Surrogate-model predictions

| Crystal | Symmetry | System | Functional | Remark | Result |
|---|---|---|---|---|---|
| HfO2 | Pca21 | Be on Hf's site next to a vacancy of O | surrogate DFT-HSE06 | shallow levels aren't counted | (0/1-) level relative to the valence band maximum 4.65 eV |
| 2H-MoS2 | P63/mmc | interstitial Cl next to interstitial K | ML-DFT-HSE06 | shallow levels aren't counted | (2+/1+) level relative to the valence band maximum 0.51 eV |
| indium gallium zinc oxide (InGaZnO4) | P2/m, no. 10 | Ag-on-In substitution next to an Y-on-Zn substitution, ordered alloy structure | ML-predicted DFT-HSE06 | - | Eb (neutral defects, > 0 is attractive) 2.68 eV |
| tetragonal SrTiO3 | I4/mcm | Al on Sr's site next to Fe on Ti's site | ML-estimated DFT-HSE06 | - | Eb (Al_Sr^• + Fe_Ti′′ → (Al_Sr-Fe_Ti)′, > 0 is attractive) 0.15 eV |
| 4H-SiC | P63mc | Ti on Si's site next to vanadium (V, which isn't a vacancy) on Si's site | surrogate DFT-HSE06 | shallow levels aren't counted | (0/1-) level relative to the valence band maximum 1.99 eV |
| α-quartz SiO2 | P3221, no. 154 | Fe-on-Si substitution next to a Ga-on-Si substitution | surrogate DFT-HSE06 | - | Eb (Fe_Si^• + Ga_Si^× → (Fe_Si-Ga_Si)^•, > 0 is attractive) 0.6 eV |
| corundum (Al2O3) | - | F-on-O substitution next to a Se-on-O substitution | ML-predicted DFT-HSE06 | - | Eb (EF at the CBM, > 0 is attractive) 1.05 eV |
| ordered Hf0.5Zr0.5O2 | Pc, no. 7 | Mg-on-Hf substitution next to a Hf-site vacancy, ordered alloy structure | estimated DFT-HSE06 | shallow levels aren't counted | (4-/6-) level's depth below the conduction band minimum 3.18 eV |
| monoclinic ZrO2 | P21/c | Al on Zr's site next to Si on O's site | surrogate DFT-HSE06 | shallow levels aren't counted | (5+/3+) level relative to the valence band maximum 2.29 eV |
| alpha-quartz GeO2 | P3121 | S on O's site next to Zr on Ge's site | ML-predicted DFT-HSE06 | - | Eb (S_O^• + Zr_Ge^× → (S_O-Zr_Ge)^•, > 0 is attractive) 0.27 eV |
| ZrSiO4 | I41/amd | As migration by the interstitial mechanism, zircon-type, charge +3 | ML-estimated DFT-r2SCAN | - | migration barrier 1.29 eV |
| SnO | P4/nmm | Ge migration by the interstitial mechanism, tetragonal, charge +4 | estimated DFT-r2SCAN | - | migration barrier 1.19 eV |
| rutile TiO2 | P42/mnm | Ga on Ti's site next to Li on Ti's site | ML-DFT-HSE06 | - | Eb (Ga_Ti^• + Li_Ti′ → (Ga_Ti-Li_Ti)^×, > 0 is attractive) 0.61 eV |
| zinc oxide (ZnO) | - | diffusion of Zn-site P via Zn vacancies, singly positive | surrogate DFT-r2SCAN | - | migration barrier 2.6 eV |
| zinc-blende AlAs | F-43m | Li on Al's site next to a vacancy of Al | ML-estimated DFT-HSE06 | - | Eb (Li_Al^× + V_Al^• → (Li_Al-V_Al)^•, > 0 is attractive) 1.02 eV |
| β-Ga2O3 | C2/m | Ti on Ga's site next to interstitial Li | surrogate DFT-HSE06 | - | Eb (Ti_Ga^• + Li_i^• → (Ti_Ga-Li_i)^••, > 0 is attractive) -0.38 eV |